Estimated by a model fitted to DFT

F-43m ZnS(110) on R-3 TiNb3O6(10-11); ML-r2SCAN+rVV10; work of separation 0.87 J/m²
Tl2PtCl6(110)/SnO2(110) interface; ML-r2SCAN+rVV10; work of separation 0.47 J/m²
P-62m TaN(10-10) on P-31c Ti3O(10-11); ML-r2SCAN+rVV10; work of separation 4.85 J/m²
HfC(100)/Ni3Sn4(100) interface; ML-r2SCAN+rVV10; work of separation 2.47 J/m²
Hf(0001)/LaGaO3(100); ML-r2SCAN+rVV10 (remark: this method failed a lab check: a work of adhesion's change between two substrates); work of separation 3.44 J/m²
NiAl(110)/ScPO4(100); ML-r2SCAN+rVV10 (remark: this method failed a lab check: a work of adhesion's change between two substrates); work of separation 0.54 J/m²
Fm-3m Co(100) on P-31m Li2ZrF6(10-11); ML-r2SCAN+rVV10 (remark: this method failed a lab check: work of separation); work of separation 0.23 J/m²
P63/mmc Os(0001) on P63/mmc SrCuAs(0001); ML-r2SCAN+rVV10 (remark: this method failed a lab check: work of separation); work of separation 1.36 J/m²
I-42d ZnSnAs2(100) on Fm-3m SrS(100); ML-r2SCAN+rVV10; work of separation 0.62 J/m²
TiW(111) [bcc (111)]/Fe2O3(0001) interface; ML-r2SCAN+rVV10 (remark: this method failed a lab check: work of separation); work of separation 4.2 J/m²
BaPd(010)/NbRu(110) interface; ML-r2SCAN+rVV10; work of separation 1.95 J/m²
Ce(111) on Sr-ended SrZrO3(010) (orthorhombic perovskite structure); ML-r2SCAN+rVV10 (remark: this method failed a lab check: a work of adhesion's change between two substrates); work of separation 1.34 J/m²
Cmcm Hf3AlN(021) on I4/mmm TiH2(101); ML-r2SCAN+rVV10; work of separation 2.96 J/m²
LaZn(100)/Tc(10-10) interface; ML-r2SCAN+rVV10; work of separation 3.54 J/m²
IrO2(100)/Mg3Sb2(0001) interface; ML-r2SCAN+rVV10 (remark: this method failed a lab check: work of separation); work of separation 1.88 J/m²
Pm-3m RuAl(111) on Im-3m V(100); ML-r2SCAN+rVV10; work of separation 5.82 J/m²
Mo3Si(110)/MoC(11-20) interface; ML-r2SCAN+rVV10; work of separation 5.03 J/m²
TiSi2(010) [Cmcm]/TiC(100) interface; ML-r2SCAN+rVV10; work of separation 2.86 J/m²
Fm-3m Al(111) on I4/mmm MoSi2(001); ML-r2SCAN+rVV10; work of separation 2.24 J/m²
Ag(111)/LaOCl(001); ML-r2SCAN+rVV10 (remark: this method failed a lab check: a work of adhesion's change between two substrates); work of separation 0.44 J/m²
LiPb(10-11)/V6Si5(010) interface; ML-r2SCAN+rVV10; work of separation 1.72 J/m²
Pnma PdSi(011) on I4/mmm ZrH2(101); ML-r2SCAN+rVV10; work of separation 2.39 J/m²
Y2C(0001)/La2O2S(01-11) interface; ML-r2SCAN+rVV10 (remark: this method failed a lab check: work of separation); work of separation 1.22 J/m²
LaRu2(111)/hexagonal Co(10-11) interface; ML-r2SCAN+rVV10; work of separation 3.18 J/m²
Ta2N(11-2-1)/Mo5Ge3(110) interface; ML-r2SCAN+rVV10; work of separation 3.88 J/m²
F-43m CdS(110) on P4/nmm LaCuOSe(100); ML-r2SCAN+rVV10; work of separation 0.64 J/m²
Cr5B3(112)/Cr2AlC(0001) interface; ML-r2SCAN+rVV10; work of separation 5.65 J/m²
Ti3AlC(110)/GaSb(100) interface; ML-r2SCAN+rVV10 (remark: this method failed a lab check: work of separation); work of separation 3.26 J/m²
P-6m2 TaN(10-10) on P63/mmc Ti3Al(10-10); ML-r2SCAN+rVV10; work of separation 3.62 J/m²
P6/mmm YCu5(10-10) on Fddd InOF(100); ML-r2SCAN+rVV10 (remark: this method failed a lab check: work of separation); work of separation 3.57 J/m²
Fm-3m Ir(100) on Pm-3m SrHg(110); ML-r2SCAN+rVV10; work of separation 3.27 J/m²
NbRu(111)/NaTmS2(0001) interface; ML-r2SCAN+rVV10 (remark: this method failed a lab check: work of separation); work of separation 1.64 J/m²